All results below come from a machine-learned surrogate that estimates what the named method would give; none is a calculation or measurement. Some random noise has been added.

ML-estimated r²SCAN puts the segregation energy (negative when the best interface site is more stable than a site inside the semiconductor) for interstitial Co at the Si(111) face beneath a layer of YS (remark: an idealized interface) at -1.1 eV.
At the ML-estimated r²SCAN level, the interface segregation energy for an extra Zr atom between lattice sites at the interface of Si(111) with an overlayer of Er (hcp) (remark: an idealized interface) is -0.73 eV.
The ML-estimated r²SCAN result for the interface segregation energy of As at a site normally held by Ge where Be (hcp) meets Ge(110) (remark: an idealized interface) is -0.9 eV.
ML-estimated r²SCAN puts the dopant segregation energy for Ga on a host lattice site at the interface of Ge(111) with an overlayer of Zr5Ge3 (Mn5Si3 type) (remark: an idealized interface) at -0.3 eV.
As for B at a site normally held by Si placed at the HfZn2-on-Si(110) interface (remark: an idealized interface), the bulk-to-interface segregation energy with ML-estimated r²SCAN comes out at -1.5 eV.
The short answer is that the ML-estimated r²SCAN dopant segregation energy (positive if the dopant prefers the semiconductor interior to every interface site) for Bi on a host lattice site sitting between the Ru2Si (Co2Si type) film and the Ge(110) surface (remark: an idealized interface) is -1.7 eV.
